orthorhombic BaIn4O7 (space group Pmn21, No. 31) by ML-HSE → ion-clamped dielectric constant 3.69
hexagonal Ti2Cu3Ge(11-22) slab (space group P63/mmc, No. 194) by ML-r²SCAN → electron work function 4.22 eV
hexagonal Li2Tl2PuSe4 (space group P63cm, No. 185) by ML-r²SCAN → average electron effective mass 10.8 m_e
amorphous Si0.42Sr0.4Sc0.18O1.51 by ML-r²SCAN (remark: a learned potential made the glass) → estimated E_gap (incl. tail states) 4.32 eV
monoclinic Na4(O2)9 (space group P21/c, No. 14) by ML-r²SCAN (remark: without LO-TO splitting) → highest phonon wavenumber at q = 0 (without LO–TO splitting) 1440 cm-1
hexagonal Ba3InCl3F6 (space group P63/m, No. 176), for T = 300 K by ML-r²SCAN → lattice thermal conductivity without isotope scattering 1.26 W/mK
Al (space group P63/mmc), dilute Au solute by ML-r²SCAN → ΔH_sol (elemental solute reference) -0.35 eV
film of hexagonal AlN(10-10) on rhombohedral B(01-12) by ML-r2SCAN+rVV10 with HSE06 band edges → Ev(film) - Ev(substrate) -2.82 eV
monolayer GaTe/TiS2 by ML-r2SCAN+rVV10 → rigid work of separation 0.24 J/m²
BaCa3In12Ag2Sn2 (space group P-42m) by ML-r²SCAN → formation energy per atom -0.34 eV atom⁻¹
P212121 As2O5(100) on P31c Si3N4(10-10) by ML-r2SCAN+rVV10 with HSE06 band edges → Ev(film) - Ev(substrate) -1.83 eV
tetragonal Sr2Hf3O8 (space group I4/mmm, No. 139) by ML-r²SCAN → ion-clamped dielectric constant (r²SCAN) 3.69
monoclinic K2NbS6 (space group P21/c, No. 14) by ML-r2SCAN+rVV10 → average electron effective mass 3.9 m_e
orthorhombic TiTaB(001) slab (space group Fmmm, No. 69) by ML-r²SCAN → electron work function 4.84 eV
orthorhombic Cd(ClO3)F (space group P212121, No. 19) by ML-HSE → static dielectric constant ε0 6.6
monoclinic SnIrCl5(021) slab (space group C2/m, No. 12) by ML-r²SCAN → ionization energy 6.41 eV
orthorhombic Ru2PtZn3(010) slab (space group Immm, No. 71) by ML-r²SCAN → electron work function 4.76 eV
cubic TaNbV4N2O12 (space group Pa-3, No. 205) by ML-r²SCAN (remark: without LO-TO splitting) → highest phonon wavenumber at q = 0 (without LO–TO splitting) 1100 cm-1
P63/mmc LaSeF(10-10) on I4/mmm Bi2O2Se(112) by ML-r2SCAN+rVV10 with HSE06 band edges → Ev(film) - Ev(substrate) -0.06 eV
trigonal BeZrSb2(10-10) slab (space group P-3m1, No. 164) by ML-r²SCAN → electron work function 4.74 eV
amorphous Ge17Ga14Te69 by ML-r2SCAN+D3 (remark: a learned potential made the glass) → E_form -0.05 eV atom⁻¹
Sr2Zn2O2SeS (space group P3m1), interstitial Cl, in the growth that favours it most by ML-r2SCAN with HSE06 band edges (remark: further charges may be stable) → ΔHf (EF = E_VBM + Eg/2) 2.91 eV
film of orthorhombic InS(010) on orthorhombic LaGaO3(110) by ML-r2SCAN+rVV10 with HSE06 band edges → Ev(film) - Ev(substrate) 2.05 eV
BL InBr3 by ML-r2SCAN+rVV10 (remark: this method failed a lab check) → energy per unit area required to separate the layers 0.176 J/m²
monoclinic MgWO4(110) on a cubic GaN(110) substrate by ML-r2SCAN+rVV10 (remark: this method failed a lab check) → work per unit area to separate the interface into two free surfaces 1.23 J/m²
triclinic FrMo(AsO4)2 (space group P-1, No. 2) by ML-r2SCAN+U → hole effective mass mh* 7.4 m_e
amorphous O0.49Ga0.31As0.2 by ML-r2SCAN+D3 (remark: a learned potential made the glass) → E_form -1.69 eV atom⁻¹
triclinic C14H14IN3O3S (space group P-1, No. 2) by ML-r2SCAN+rVV10 → bulk modulus B0 12.6 GPa
cubic ZrRh3(100) on top of tetragonal Sr4P2O(001) by ML-r2SCAN+rVV10 with HSE06 band edges (remark: this method failed a lab check) → electron Schottky barrier 0.22 eV
orthorhombic Ti5Ir10Rh2O5 (space group Cmmm, No. 65) by ML-r²SCAN → bulk modulus B0 279 GPa
orthorhombic FeGa2Ge (space group Cmc21, No. 36), neutral Ga-site vacancy, in the gallium-rich limit by ML-r²SCAN → ΔEf 0.56 eV
triclinic Ba6BeZn7Te9SO7 (space group P-1, No. 2) by ML-r²SCAN → bulk modulus B0 39.7 GPa